Estimates for ideal, clean interfaces

Task: estimate the estimated r²SCAN+rVV10 result for Y2C(0001) [R-3m] deposited on GaN(10-10) [P63mc] (remark: this method failed a lab check: work of separation).
Answer: work of separation 2.67 J/m²